| Compound | Functional | Remark | Result |
|---|---|---|---|
| SrSnO<sub>3</sub>/CaHfO<sub>3</sub> heterostructure on LSAT(001) | an ML model of a dielectric-dependent hybrid + SOC | this method failed a lab check | ΔE<sub>c</sub> (CaHfO<sub>3</sub> relative to SrSnO<sub>3</sub>) 2.33 eV |
| β-AlIn<sub>x</sub>Ga<sub>1−x</sub>O<sub>3</sub> (x = 0.25)/β-AlGaO<sub>3</sub> heterostructure on β-Al<sub>0.25</sub>In<sub>0.25</sub>Ga<sub>1.5</sub>O<sub>3</sub>(010) | an ML model of a dielectric-dependent hybrid + SOC | this method failed a lab check | ΔE<sub>c</sub> (β-AlGaO<sub>3</sub> relative to β-AlIn<sub>0.25</sub>Ga<sub>0.75</sub>O<sub>3</sub>) 0.43 eV |
| Ca<sub>x</sub>Pb<sub>1−x</sub>HfO<sub>3</sub> (x = 0.5)/Sr<sub>x</sub>Pb<sub>1−x</sub>SnO<sub>3</sub> (x = 0.5) heterostructure on BaZr<sub>0.75</sub>Ti<sub>0.25</sub>O<sub>3</sub>(001) | an ML model of a dielectric-dependent hybrid + SOC | this method failed a lab check | ΔE<sub>c</sub> (Sr<sub>0.5</sub>Pb<sub>0.5</sub>SnO<sub>3</sub> relative to Ca<sub>0.5</sub>Pb<sub>0.5</sub>HfO<sub>3</sub>) -1.88 eV |
| BiInO<sub>3</sub>/SrSnO<sub>3</sub> heterostructure on KNbO<sub>3</sub>(001) | an ML model of a dielectric-dependent hybrid + SOC | this method failed a lab check | ΔE<sub>c</sub> (SrSnO<sub>3</sub> relative to BiInO<sub>3</sub>) -0.54 eV |
| β-(Al<sub>x</sub>Ga<sub>1−x</sub>)<sub>2</sub>O<sub>3</sub> (x = 0.375)/β-Al<sub>0.5</sub>In<sub>0.25</sub>Ga<sub>1.25</sub>O<sub>3</sub> heterostructure on β-Al<sub>0.5</sub>Ga<sub>1.5</sub>O<sub>3</sub>(001) | an ML model of a dielectric-dependent hybrid + SOC | this method failed a lab check | ΔE<sub>c</sub> (β-Al<sub>0.5</sub>In<sub>0.25</sub>Ga<sub>1.25</sub>O<sub>3</sub> relative to β-Al<sub>0.75</sub>Ga<sub>1.25</sub>O<sub>3</sub>) -0.49 eV |
| β-(In<sub>x</sub>Ga<sub>1−x</sub>)<sub>2</sub>O<sub>3</sub> (x = 0.125)/β-(Al<sub>x</sub>Ga<sub>1−x</sub>)<sub>2</sub>O<sub>3</sub> (x = 0.625) heterostructure on β-Al<sub>1.5</sub>Ga<sub>0.5</sub>O<sub>3</sub>(010) | an ML model of a dielectric-dependent hybrid + SOC | this method failed a lab check | ΔE<sub>c</sub> (β-Al<sub>1.25</sub>Ga<sub>0.75</sub>O<sub>3</sub> relative to β-In<sub>0.25</sub>Ga<sub>1.75</sub>O<sub>3</sub>) 1.72 eV |
| BiAl₀.₇₅Sc₀.₂₅O₃/AgSbO₃ heterojunction on LSAT(001) | an ML model of a dielectric-dependent hybrid + SOC | this method failed a lab check | ΔE<sub>c</sub> (AgSbO<sub>3</sub> relative to BiAl<sub>0.75</sub>Sc<sub>0.25</sub>O<sub>3</sub>) -2.10 eV |
| Ba<sub>0.5</sub>Sr<sub>0.5</sub>Sn<sub>0.25</sub>Ge<sub>0.75</sub>O<sub>3</sub>/Ba<sub>x</sub>Ca<sub>1−x</sub>TiO<sub>3</sub> (x = 0.5) heterostructure on Ba<sub>0.5</sub>Sr<sub>0.5</sub>Sn<sub>0.25</sub>Ti<sub>0.75</sub>O<sub>3</sub>(001) | an ML model of a dielectric-dependent hybrid + SOC | this method failed a lab check | ΔE<sub>c</sub> (Ba<sub>0.5</sub>Ca<sub>0.5</sub>TiO<sub>3</sub> relative to Ba<sub>0.5</sub>Sr<sub>0.5</sub>Sn<sub>0.25</sub>Ge<sub>0.75</sub>O<sub>3</sub>) 1.47 eV |
| Sr0.5Pb0.5Hf0.75Sn0.25O3/K0.5Na0.5SbO3 on LaAl0.5Y0.5O3(001) | an ML model of a dielectric-dependent hybrid + SOC | this method failed a lab check | ΔE<sub>c</sub> (K<sub>0.5</sub>Na<sub>0.5</sub>SbO<sub>3</sub> relative to Sr<sub>0.5</sub>Pb<sub>0.5</sub>Hf<sub>0.75</sub>Sn<sub>0.25</sub>O<sub>3</sub>) -3.17 eV |
| β-Al<sub>x</sub>In<sub>1−x</sub>GaO<sub>3</sub> (x = 0.75)/β-AlGaO<sub>3</sub> heterostructure on β-Al<sub>0.75</sub>Ga<sub>1.25</sub>O<sub>3</sub>(001) | an ML model of a dielectric-dependent hybrid + SOC | this method failed a lab check | ΔE<sub>c</sub> (β-AlGaO<sub>3</sub> relative to β-Al<sub>0.75</sub>In<sub>0.25</sub>GaO<sub>3</sub>) 0.55 eV |
| KTa<sub>x</sub>Nb<sub>1−x</sub>O<sub>3</sub> (x = 0.5)/Ca<sub>x</sub>Pb<sub>1−x</sub>TiO<sub>3</sub> (x = 0.5) heterostructure on NdScO<sub>3</sub>(001) | an ML model of a dielectric-dependent hybrid + SOC | this method failed a lab check | ΔE<sub>c</sub> (Ca<sub>0.5</sub>Pb<sub>0.5</sub>TiO<sub>3</sub> relative to KTa<sub>0.5</sub>Nb<sub>0.5</sub>O<sub>3</sub>) 0.21 eV |
| PbTiO<sub>3</sub>/KNbO<sub>3</sub> heterostructure on LSAT(001) | an ML model of a dielectric-dependent hybrid + SOC | this method failed a lab check | ΔE<sub>c</sub> (KNbO<sub>3</sub> relative to PbTiO<sub>3</sub>) -0.59 eV |
| β-(Al<sub>x</sub>Ga<sub>1−x</sub>)<sub>2</sub>O<sub>3</sub> (x = 0.25)/β-(Al<sub>x</sub>In<sub>1−x</sub>)<sub>2</sub>O<sub>3</sub> (x = 0.75) heterostructure on β-Al<sub>1.25</sub>Ga<sub>0.75</sub>O<sub>3</sub>(−201) | an ML model of a dielectric-dependent hybrid + SOC | this method failed a lab check | ΔE<sub>c</sub> (β-Al<sub>1.5</sub>In<sub>0.5</sub>O<sub>3</sub> relative to β-Al<sub>0.5</sub>Ga<sub>1.5</sub>O<sub>3</sub>) 0.53 eV |
| β-AlGaO<sub>3</sub>/β-(In<sub>x</sub>Ga<sub>1−x</sub>)<sub>2</sub>O<sub>3</sub> (x = 0.125) heterostructure on β-Al<sub>0.5</sub>In<sub>0.5</sub>GaO<sub>3</sub>(010) | an ML model of a dielectric-dependent hybrid + SOC | this method failed a lab check | ΔE<sub>c</sub> (β-In<sub>0.25</sub>Ga<sub>1.75</sub>O<sub>3</sub> relative to β-AlGaO<sub>3</sub>) -1.16 eV |
| β-(Al<sub>x</sub>Ga<sub>1−x</sub>)<sub>2</sub>O<sub>3</sub> (x = 0.625)/β-Al<sub>0.25</sub>In<sub>0.25</sub>Ga<sub>1.5</sub>O<sub>3</sub> heterostructure on β-Al<sub>1.5</sub>Ga<sub>0.5</sub>O<sub>3</sub>(−201) | an ML model of a dielectric-dependent hybrid + SOC | this method failed a lab check | ΔE<sub>c</sub> (β-Al<sub>0.25</sub>In<sub>0.25</sub>Ga<sub>1.5</sub>O<sub>3</sub> relative to β-Al<sub>1.25</sub>Ga<sub>0.75</sub>O<sub>3</sub>) -1.11 eV |
| LaAlO3/NaSbO3 on Ca0.5Pb0.5Zr0.5Ge0.5O3(001) | an ML model of a dielectric-dependent hybrid + SOC | this method failed a lab check | ΔE<sub>c</sub> (NaSbO<sub>3</sub> relative to LaAlO<sub>3</sub>) -3.01 eV |